Source of all values: a machine-learned model estimating the named method's output, not calculations or measurements. Some random noise has been added.

For diamond cubic Si (Fd-3m) containing an interstitial Ru atom attached to the vacancy-dopant cluster In3V, the sequential binding energy (energy with which the preformed neutral cluster holds one further neutral interstitial) expected from ML-predicted HSE06 is 1.8 eV.
For an overlayer of Cu3Au (111) on IrO2 (101) (rutile type) with Cr at an areal density of 10.2 nm^-2 at the buried interface (remark: not checked against measurements), the ML-predicted r2SCAN relaxed work of separation (cost per unit area of detaching the film, with the impurity on the more favourable face) is 2.5 J/m^2.
Our ML-predicted HSE06 estimate of the interstitial detachment energy (cost of moving the added interstitial far from the cluster, all species neutral) for the Na interstitial held at a vacancy decorated with three Bi on adjacent substitutional sites in Si-I is about 0.6 eV.
Using ML-predicted r2SCAN+rVV10, we find that the relaxed separation work for Na (110) in contact with Si-terminated CoSi (111) (FeSi type) across an interface containing F at 1.20 monolayer coverage (remark: this method has passed no lab check, and failed one on pairs that react) is 1.53 J/m^2.
Next is the Na-Ga pair (Na<sub>i</sub>–Ga<sub>Ge</sub>) in zincblende Si<sub>0.5</sub>Ge<sub>0.5</sub> (an ordered alloy), where ML-predicted HSE06 puts the binding energy (neutral defects, positive = bound) at 1.6 eV.
In this work, the interstitial-to-cluster binding energy for a vacant site bordered by three C in substitutional positions in diamond cubic Si after capturing one Li atom in an interstitial position (remark: all defects neutral) at the ML-predicted HSE06 level is 2.84 eV.
Based on ML-predicted HSE06, the binding energy of the complex for neutral pair from neutral constituents (positive = bound) for Sn on Ti's site next to Zr on Ti's site in tetragonal SrTiO3 (I4/mcm) is estimated at 0.4 eV.
Turning to the O_i defect at the buried interface of Zn-covered Si (110) (remark: an idealized interface), the ML-predicted r2SCAN minimum segregation energy (interface minus semiconductor interior, at the most favourable site) amounts to -0.35 eV.
For Ge on Si's site next to Zr on Si's site in diamond cubic Si (Fd-3m), we find the ML-predicted HSE06 binding energy for neutral pair from neutral constituents (isolated defects minus complex) to be 0.0 eV.
For a H substitutional on Sb next to a Mn interstitial in zinc blende GaSb, the binding energy (positive if they attract) (between neutral defects) expected from ML-predicted HSE06 is 2.16 eV.
Here the impurity-modified work of separation for CoAl (110)/TiSi2 (111) (C54 structure) with 4.5 atoms/nm² of F between film and substrate (remark: not checked against measurements) is given by ML-predicted r2SCAN as 1.8 J/m^2.
The ML-predicted r2SCAN result for the relaxed work of separation (cost per unit area of detaching the film, with the impurity on the more favourable face) of NiAl (110) on YB2 (10-11) (aluminium diboride type) with S at an areal density of 8.4 nm^-2 trapped beneath the film (remark: not checked against measurements) is 1.09 J/m^2.
